Rough figures, taken from calculations and perturbed at random

We ran approximate HSE06 on the first-neighbour pair formed by the Sn-on-In substitution and one H atom in an interstitial position in zinc-blende InP and found that its binding energy for Sn_In(+1) + H_i(+1) → Sn_In–H_i(+2) is -0.45 eV. We ran approximate HSE06 on interstitially diffusing P in charge state -1 in θ-Al2O3 (remark: The lowest form's or the saddle's largest moves, in the smaller cell and then in HSE06, add up to over 0.8 Å, so HSE06's value is less sure) and found that its migration barrier (along [0 1 0]) is 0.16 eV. We ran approximate HSE06 on a C atom occupying an O site next to Ga replacing a Zr atom in monoclinic ZrO2 and found that its charge-conserving binding energy for C_O(+3) + Ga_Zr(-1) → C_O–Ga_Zr(+2) is 2.51 eV. When a nearest-neighbor pair of substitutional Si on the Y sublattice and Al replacing an Y atom in bixbyite Y2O3 is calculated with approximate HSE06, the transition level above valence band (+1/-1) is 5.26 eV.